Surrogate-model predictions

According to ML-predicted r2SCAN+rVV10, I41/amd WB(112) on Immm V3B4(001) has an ideal work of separation of 5.49 J/m².